Q: What does ML-r2SCAN+rVV10 with HSE06 band edges give for cubic SrZrO₃(100)/HfPdSn(100)?
A: The valence offset (film less substrate) is -3.26 eV.

Q: What does ML-DFT (r2SCAN) give for Y₃MgCu₂SiSb₃Se₁₆ in Pca2₁ (remark: without LO-TO splitting)?
A: The highest zone-center phonon is 406 cm⁻¹.